Surrogate-model predictions

NdPt2(111) covered by YbPd(110)
functional: estimated r2SCAN+rVV10
W_sep: 2.7 J/m²

CuZn(110) on ZrO2-ended BaZrO3(001) (cubic perovskite structure)
functional: estimated r2SCAN+rVV10
remark: this method failed a lab check: a work of adhesion's change between two substrates
W_sep: 1 J/m²